Estimates from a network trained on simulations for materials that may not exist (not first-principles results)

We ran ML-r2SCAN with HSE06 band edges on a S dopant on a N site in GeN6Sr7 (space group Pbcn) (remark: further charges may be stable) and found that its transition level above valence band (+1/0) is 2.19 eV.
We ran ML-r2SCAN+rVV10 with HSE06 band edges on a F dopant on a Te site in InSiTe3 (space group P-31m) (remark: further charges may be stable) and found that its transition level above valence band (+1/0) is 0.98 eV.
We ran ML-DD-RSH-CAM on antisite N on the Si sublattice in γ-GeN4Si2 (remark: further charges may be stable) and found that its transition level above valence band (+1/0) is 2.07 eV.
When an O dopant on a N site in N3Sr2V (space group C2/c) is calculated with ML-r2SCAN with HSE06 band edges (remark: further charges may be stable), the transition level above valence band (+1/0) is 2.20 eV.
When a native O interstitial in Ba5Ge3O11 (space group P1) is calculated with ML-hybrid DFT (HSE06) (remark: further charges may be stable), the transition level above valence band (+1/0) is 0.94 eV.
When a native S interstitial in ordered Mg0.25Hg0.75Te0.8S0.2 (space group C2) is calculated with ML-DD-RSH-CAM (remark: further charges may be stable), the transition level above valence band (+1/0) is 0.28 eV.
We ran ML-r2SCAN with HSE06 band edges on Nb on Mo's site in Y2Mo3O12 (space group Pba2) (remark: further charges may be stable) and found that its transition level above valence band (+1/0) is 1.12 eV.
We ran ML-hybrid DFT (HSE06) on interstitial O in Ni2In2O7 (space group Fd-3m) (remark: further charges may be stable) and found that its transition level above valence band (+1/0) is 0.84 eV.
When interstitial N in BaRaTaN3 (space group C2/c) is calculated with ML-hybrid DFT (HSE06) (remark: further charges may be stable), the transition level above valence band (+1/0) is 0.80 eV.
When Nb on O's site in Ga3Nb12SbO36 (space group Cm) is calculated with ML-r2SCAN+rVV10 with HSE06 band edges (remark: further charges may be stable), the transition level above valence band (+1/0) is 2.74 eV.
When an Al dopant on a Be site in BeIn2N14Ta6Zr (space group I-42d) is calculated with ML-hybrid DFT (HSE06) (remark: further charges may be stable), the transition level above valence band (+1/0) is 1.92 eV.
When a Tm dopant on a Sr site in O7Sr3Ti2 (space group I4/mmm) is calculated with ML-hybrid DFT (HSE06) (remark: further charges may be stable; 4f levels left out), the transition level above valence band (+1/0) is 3.53 eV.